Estimates for ideal, clean interfaces

a film of hexagonal PtSn(10-10) on monoclinic Pd7Se2(001) was studied in ML-estimated r2SCAN+rVV10, where its work of separation equals 2.41 J/m². a film of hexagonal NbN(10-11) on hexagonal Si3N4(10-10) was studied in ML-estimated r2SCAN+rVV10 (remark: this method failed a lab check: work of separation), where its work of separation equals 4.26 J/m².